Estimated by a model fitted to DFT

Crystal, Method, Remark, Ideal work of separation [J m-2]
cubic SrPd2 (110) on a mullite-type Bi2Al4O9 (010) substrate, ML-estimated r2SCAN+rVV10, this method failed a lab check: work of separation, 1.89
cubic MgTe2 (100) on a pyrochlore Ca2Ta2O7 (100) substrate, ML-estimated r2SCAN+rVV10, -, 1.05
cubic TiN (100) on a tetragonal ZrH2 (101) substrate, ML-estimated r2SCAN+rVV10, -, 1.93
P-3m1 MgI2(0001) on P-1 CaGe2O5(10-1), ML-estimated r2SCAN+rVV10, -, 0.33
Pm-3m TmAu(100) on I4/mcm Ta5Ge3(110), ML-estimated r2SCAN+rVV10, -, 3.5
α-Cr2O3 (01-12) on a HfO2 (010) [Pbca] substrate, ML-estimated r2SCAN+rVV10, -, 3.02
cubic ZnGa2O4 (100) on a cubic RbH (100) substrate, ML-estimated r2SCAN+rVV10, -, 1.41
hexagonal MoC (10-11) on a monoclinic MgGeO3 (110) substrate, ML-estimated r2SCAN+rVV10, this method failed a lab check: work of separation, 1.11
Ni2B (101) covered by Nb (110), ML-estimated r2SCAN+rVV10, "this method has passed no lab check, and failed one on pairs that react", 4.61
hexagonal Mo2GaC (0001) on a rhombohedral Ba3Nb2O8 (0001) substrate, ML-estimated r2SCAN+rVV10, this method failed a lab check: work of separation, 0.45
cubic RbI (100) on a c-BN (100) substrate, ML-estimated r2SCAN+rVV10, -, 0.33
Ce(001) on ZrO2(100) (polar orthorhombic hafnia structure), ML-estimated r2SCAN+rVV10, this method failed a lab check: a work of adhesion's change between two substrates, 2.16
hexagonal WC (10-10) on a rhombohedral RbTbSe2 (0001) substrate, ML-estimated r2SCAN+rVV10, this method failed a lab check: work of separation, 0.45
hexagonal Cr2AlC (0001) on a rhombohedral CaPdF6 (01-12) substrate, ML-estimated r2SCAN+rVV10, this method failed a lab check: work of separation, 5.62
kagome CoSn (0001) on a rosiaite-type PbSb2O6 (11-20) substrate, ML-estimated r2SCAN+rVV10, this method failed a lab check: work of separation, 2.54
orthorhombic Sr2Si (001) on a tetragonal SrO2 (001) substrate, ML-estimated r2SCAN+rVV10, -, 1.39
cubic Mo3Ge (100) on a hexagonal Re (10-11) substrate, ML-estimated r2SCAN+rVV10, -, 5.27
hexagonal LaGa2 (10-12) on a tetragonal Sn (110) substrate, ML-estimated r2SCAN+rVV10, -, 1.94
monoclinic CuAl (001) on a fcc Rh (100) substrate, ML-estimated r2SCAN+rVV10, -, 4.71
MoSi2-type TaNi2 (110) on a trigonal Ti3O (0001) substrate, ML-estimated r2SCAN+rVV10, -, 4.71
cubic KBr (110) on a trigonal CaZn2P2 (10-11) substrate, ML-estimated r2SCAN+rVV10, -, 0.41
Ag(001) on MgSiN2(100) (β-NaFeO2 structure), ML-estimated r2SCAN+rVV10, this method failed its lab check, 1.3
I41/a SrZnF4(001) on Pna21 BiInO3(100), ML-estimated r2SCAN+rVV10, -, 1.13
R-3m LiPb(10-11) on R-3m HgIn(11-20), ML-estimated r2SCAN+rVV10, -, 1.11
P63/mmc MnSb(10-10) on I4/mmm KrF2(101), ML-estimated r2SCAN+rVV10, this method failed a lab check: work of separation, 2.48
cubic Si (111) on a trigonal MgBe2N2 (0001) substrate, ML-estimated r2SCAN+rVV10, -, 0.89
fcc Cu (100) on a trigonal Sc2C (10-10) substrate, ML-estimated r2SCAN+rVV10, -, 2.54
Fd-3m PrMg2(100) on P213 CoSi(100), ML-estimated r2SCAN+rVV10, -, 3.04
fcc Cu (111) on a rhombohedral RbLaS2 (0001) substrate, ML-estimated r2SCAN+rVV10, this method failed a lab check: work of separation, 0.34
hexagonal NbSe2 (0001) on a cubic TiNiSn (100) substrate, ML-estimated r2SCAN+rVV10, this method failed a lab check: work of separation, 1.57
rocksaline MgMoN2 (10-12) on a cubic CdS (100) substrate, ML-estimated r2SCAN+rVV10, -, 1.26
eulytite-type Bi4Ge3O12 (100) on a spinel MgIn2S4 (100) substrate, ML-estimated r2SCAN+rVV10, -, 0.85